{"formula": "a-As₃₃Se₃₂S₂₈Te₇", "xc": "ML-r2SCAN with HSE06's shift", "remark": "a learned potential made the glass; this method failed a lab check", "predicted Tauc-plot optical bandgap [eV]": 1.5}
{"formula": "amorphous Si59Ni33Co8 oxide", "xc": "ML-r2SCAN with HSE06's shift", "remark": "a learned potential made the glass; this method failed a lab check", "predicted Tauc-plot optical bandgap [eV]": 4.8}